{"formula": "LiS4ScTi", "sg": "Imma, orthorhombic", "xc": "ML-r2SCAN meta-GGA", "valence-band hole effective mass [m_e]": 0.62}
{"formula": "AuTi6Zn5", "sg": "Cmmm, orthorhombic", "xc": "ML-r2SCAN meta-GGA", "elastic shear modulus [GPa]": 56}
{"formula": "Mg4S7TeZn4", "sg": "F-43m, cubic", "xc": "ML-r2SCAN meta-GGA", "ε∞": 4.78}
{"formula": "melt-quenched amorphous Y-Al-O-N (cation ratio Y:Al = 93:7, N/(N+O) = 0.76)", "xc": "ML-r2SCAN+rVV10", "remark": "a learned potential made the glass", "gravimetric density [g/cm3]": 4.94}
{"formula": "Mg3S4Zn", "sg": "P-43m, cubic", "case": "substitutional Li impurity at the Mg site (LiMg), in the growth environment that most promotes this defect", "xc": "ML-r2SCAN with HSE06 band edges", "remark": "further charges may be stable", "defect formation energy E^f for a mid-gap Fermi level [eV]": 0.21}
{"formula": "Si29C31", "sg": "Cm", "case": "Al on Si's site", "xc": "ML-r2SCAN with HSE06 band edges", "remark": "further charges may be stable", "(0/1−) defect level above the top of the valence band [eV]": 0.41}
{"formula": "C12H11O3", "sg": "Ama2, orthorhombic", "xc": "ML-r2SCAN+rVV10", "electron effective mass [m_e]": 5.9}
{"formula": "(001)-oriented CrIr3 surface", "sg": "Pmmn, orthorhombic", "xc": "ML-r2SCAN meta-GGA", "WF [eV]": 5.21}